# Properties predicted by machine learning

Calculations on Fr1 I9 Rb4 Sr2 (space group P-62m, hexagonal) with ML-r2SCAN+rVV10 and r2SCAN yield a largest longitudinal open-circuit electric field per unit uniaxial stress of 125 mV m/N.
Calculations on H1 Li1 Nd1 O3 P1 (space group C2, monoclinic) with ML-r2SCAN+rVV10 and r2SCAN yield a largest longitudinal open-circuit electric field per unit uniaxial stress of 37 mV m/N.
Calculations on AgAlTeSe (space group I212121) with ML-r2SCAN+rVV10 and r2SCAN yield a largest longitudinal open-circuit electric field per unit uniaxial stress of 65 mV m/N.
Calculations on Ga2 Mg1 S2 Se2 (space group P1, triclinic) with ML-r2SCAN meta-GGA yield a largest longitudinal open-circuit electric field per unit uniaxial stress of 49 mV m/N.
Calculations on Ag1 Ga1 S2 Se2 Zn2 (space group Cm, monoclinic) with ML-r2SCAN+rVV10 and r2SCAN yield a largest longitudinal open-circuit electric field per unit uniaxial stress of 47 mV m/N.
With ML-r2SCAN+rVV10 and r2SCAN, we obtain for Ag2 Cs2 Hf1 Se4 (space group C222, orthorhombic) a largest longitudinal open-circuit electric field per unit uniaxial stress of 23 mV m/N.
Calculations on Cr1 La1 O6 Sr1 Ti1 (space group Pc, monoclinic) with ML-r2SCAN+U and HSE06 yield a largest longitudinal open-circuit electric field per unit uniaxial stress of 7 mV m/N.
Calculations on La3Ge6N11 (space group P4bm) with ML-r2SCAN meta-GGA yield a largest longitudinal open-circuit electric field per unit uniaxial stress of 51 mV m/N.